# Learned estimates of DFT results for known or invented materials (not first-principles results)

With ML-r²SCAN+rVV10 on a learned potential's paths, we obtain for Sn migration by the interstitial mechanism in Sr3MgSn10Se14 (P63/mcm) (charge: 2, path: the easiest) an activation barrier for hopping of 0.53 eV.
Calculations on Oᵢ diffusion in monoclinic potassium lithium platinum oxide K₃LiPtO₄ (C2/c) (ion charge: -2, path: the easiest) with ML-r²SCAN on a learned potential's paths yield an activation barrier for hopping of 0.93 eV.
With ML-HSE06 on a learned potential's paths, we obtain for Zn migration by the interstitial mechanism in Zn2MnSn2S8 (C2/c) (charge: 2, path: the easiest) an activation barrier for hopping of 0.72 eV.
Calculations on O migration by the vacancy mechanism in La3GaO6 (Cmc21) (charge: -2, path: the easiest) with ML-HSE06 on a learned potential's paths yield an activation barrier for hopping of 0.63 eV.
With ML-r²SCAN+rVV10 on a learned potential's paths, we obtain for Agᵢ diffusion in monoclinic barium silver tin sulfide Ba₂Ag₁₀Sn₃S₁₅ (P2) (ion charge: 1, path: the easiest) an activation barrier for hopping of 0.24 eV.
With ML-r²SCAN on a learned potential's paths, we obtain for Siᵢ diffusion in hexagonal ZrSi₂ (zirconium disilicide) (P6₂22) (path: the easiest) an activation barrier for hopping of 0.41 eV.
Calculations on Ru migration by the interstitial mechanism in Mg2MnRuN4 (Imma) (path: the easiest) with ML-r²SCAN on a learned potential's paths yield an activation barrier for hopping of 0.77 eV.
With ML-r²SCAN on a learned potential's paths, we obtain for V(Ni) migration in orthorhombic magnesium nickel germanide MgNiGe₂ (Cmcm) (path: the easiest) an activation barrier for hopping of 1.21 eV.